Source of all values: a machine-learned model estimating the named method's output, not calculations or measurements. Some random noise has been added.

Going by surrogate HSE06, the binding energy (positive if they attract) (between neutral defects) for the Mn$_\text{Si}$-Va$_\text{Si}$ associate in HfSiO$_{4}$ (I4$_{1}$/amd, No. 141) should be 1.0 eV.
Question: For the (Mnᵢ + Nbᵢ) complex in monoclinic ZrO₂, what is the binding energy (positive if they attract) (between neutral defects) in surrogate HSE06? Answer: about 0.9 eV.
Surrogate HSE06 puts the binding energy of the complex (positive if bound) for neutral pair from neutral constituents for the Ag-Cl pair (Ag(Si)–Cl(O)) in zircon-type HfSiO4 at about 6.58 eV.
Density functional theory with surrogate HSE06 puts the binding energy for neutral defects (energy cost of separating the pair) for Mg on Al's site next to interstitial Cr in theta-Al2O3 (C2/m) at about 6.5 eV.
Property: E_bind for neutral pair from neutral constituents (energy cost of separating the pair); system: Mg on Zn's site next to interstitial Ti in zinc-blende ZnS (F-43m); surrogate HSE06 value: 0.69 eV.
Using surrogate HSE06, we find that the binding energy (positive if they attract) (between neutral defects) for the Se–Na complex (Se_{O}–Na_{i}) in m-hafnium oxide is about 0.1 eV.
Evaluating the binding energy (energy cost of separating the pair) for neutral defects for interstitial lithium next to a nitrogen substitutional on oxygen (Li$_{\mathrm{i}}$–N$_{\mathrm{O}}$) in quartz-type GeO$_2$ with surrogate HSE06 gives 3.3 eV.
For the binding energy (drop in energy from two distant neutral defects to one neutral pair) of a complex of a single Mo vacancy and the Ti-on-Mo substitution at nearest-neighbour separation in single-layer MoS2, surrogate HSE06 yields 0.8 eV.
We report the surrogate HSE06 E$_{bind}$ (neutral pair from neutral constituents, energy released on pairing) for Pd in an interstitial position next to a S-on-O substitution in rutile O$_{2}$Ti (P4$_{2}$/mnm) as 0.6 eV.
In the case of a pair made of a Ti interstitial and Zr-site Au (Ti_{i}–Au_{Zr}) in O4 Si1 Zr1 (I41/amd), the binding energy (positive if they attract) (between neutral defects) from surrogate HSE06 is 8.4 eV.
The table lists the surrogate HSE06 binding energy of the complex (energy cost of separating the pair) for neutral defects for a vanadium atom occupying a titanium lattice site next to vanadium at an interstitial site in rutile (TiO₂) as about 0.9 eV.
According to surrogate HSE06, the binding energy (positive if they attract) (between neutral defects) for a defect pair of substitutional tungsten on the gallium site and substitutional palladium on the gallium site in monoclinic gallia equals 1.3 eV.
Surrogate HSE06 predicts the pair binding energy for neutral defects (isolated defects minus complex) for tellurium at the oxygen position paired with a copper interstitial defect in rutile (titanium(IV) oxide) to be about -0.90 eV.
Surrogate HSE06 puts the pair binding energy for neutral defects (energy cost of separating the pair) for an interstitial Al atom paired with a substitutional Li impurity at the Ga site in zinc blende GaSb (F-43m) at about 1.8 eV.
